Within ML-DFT-r2SCAN, the a-Al2O3–crystalline Pd interface, with 7 O/nm² at the interface (remark: a learned potential made the glass; this method failed a lab check) is found to have a gate electrode EWF of 6.5 eV. NRe on amorphous HfSiO4 was studied in ML-DFT-r2SCAN (remark: a learned potential made the glass; this method failed a lab check), where its gate electrode EWF equals 4.6 eV.